Rough figures, taken from calculations and perturbed at random

At the approximate HSE06 level, the Sr_{Hf}–Sr_{Hf} complex in monoclinic hafnium oxide (P21/c) (remark: the host may rearrange around Sr_Hf–Sr_Hf(+1); a lower state of Sr_Hf–Sr_Hf(+1) may be missing; the host may rearrange around Sr_Hf–Sr_Hf(0)) shows a (+/0) donor level above the valence band of 0.88 eV.
At the approximate HSE06 level, C on Si's site next to a vacancy of O in alpha-quartz SiO2 (P3221) (remark: C_Si–v_O(0) may not be converged; C_Si–v_O(0) has rearranged away from the named sites) shows a (0/−) acceptor level above the valence band of 6.77 eV.
According to approximate HSE06, the Y_{Zr}–N_{O} complex in monoclinic ordered Hf0.5Zr0.5O2 (Pc) (chemically ordered alloy) has a (3+/2+) triple donor level above the valence band of 1.66 eV.
At the approximate HSE06 level, the Hf_{Y}–Al_{Y} complex in C-type yttrium oxide shows a (+/0) donor level above the valence band of 4.8 eV.
At the approximate HSE06 level, the Sn_{C}–N_{C} complex in cubic C (carbon) (Fd-3m) shows a (+/0) donor level above the valence band of 3.46 eV.
At the approximate HSE06 level, the Ti_{Mg}–B_{Mg} complex in MgO (magnesium oxide) (remark: B_Mg–Ti_Mg can rearrange into a lower defect) shows a (0/−) acceptor level above the valence band of 5.75 eV.
According to approximate HSE06, the Ni_{i}–Se_{Si} complex in Si (silicon) has a (+/0) donor level above the valence band of 0.97 eV.
At the approximate HSE06 level, the O_{i}–Zr_{La} complex in hexagonal lanthanum oxide (P-3m1) shows a (2+/+) double donor level above the valence band of 0.45 eV.
According to approximate HSE06, the N_{i}–Ga_{Al} complex in AlN (aluminum nitride) has a (0/−) acceptor level above the valence band of 2.86 eV.
According to approximate HSE06, the V_{In}–Zn_{Ga} complex in CuAu-I ordered In0.5Ga0.5As (P-4m2) (chemically ordered alloy) (remark: Zn_Ga–v_In(0) can rearrange into a lower defect; the host may rearrange around Zn_Ga–v_In(0); the host may rearrange around Zn_Ga–v_In(-2); at or just beyond a band edge in HSE06) has a (0/2−) transition level above the valence band of 0.87 eV.
At the approximate HSE06 level, the V_{O}–Ga_{Ti} complex in rutile titanium dioxide (P42/mnm) (remark: sensitive to the host's soft mode) shows a (+/0) donor level above the valence band of 3.1 eV.
At the approximate HSE06 level, Mg on In's site next to a vacancy of P in zinc-blende InP (F-43m) (remark: at or just beyond a band edge in HSE06) shows a (0/−) acceptor level above the valence band of 1.19 eV.
According to approximate HSE06, the V_{Si}–C_{Si} complex in 4H-silicon carbide (remark: C_Si–v_Si can rearrange into a lower defect) has a (−/2−) double acceptor level above the valence band of 2.24 eV.
At the approximate HSE06 level, Be on Ga's site next to F on N's site in wurtzite GaN (P63mc) shows a (+/−) transition level above the valence band of 2.86 eV.
According to approximate HSE06, the H_{i}–Sr_{La} complex in rhombohedral lanthanum aluminate (R-3c) has a (0/2−) transition level above the valence band of 5.03 eV.
At the approximate HSE06 level, the V_{O}–Hf_{Al} complex in theta-alumina (remark: at or just beyond a band edge in HSE06) shows a (−/3−) transition level above the valence band of 6.66 eV.
At the approximate HSE06 level, F on O's site next to Ti on Zr's site in monoclinic ZrO2 (P21/c) shows a (+/0) donor level above the valence band of 3.03 eV.
According to approximate HSE06, the N_{O}–F_{O} complex in cassiterite (tin dioxide) has a (+/0) donor level above the valence band of 2.35 eV.